Predictions of a model fitted to DFT for possibly hypothetical materials (not first-principles results).

Er2RhSi3 (space group No. 194), neutral rhodium vacancy (V_{Rh}), Rh-rich by ML-r2SCAN → E_form 3.04 eV
BaIn2O4 (space group No. 11), vanadium on the indium site, in the growth that favours it most by ML-r²SCAN with HSE06 band edges (remark: further charges may be stable) → formation energy with the Fermi level at midgap 0.01 eV